Crystal; Method; Remark; Threshold shift [V]
stack with a mixed oxide of lutetium (75%) and scandium (25%) between amorphous SiO₂ and amorphous HfO₂; ML-DFT (r2SCAN); "a learned potential made the glass; this method failed a lab check; the HfO2 is largely crystalline"; -0.216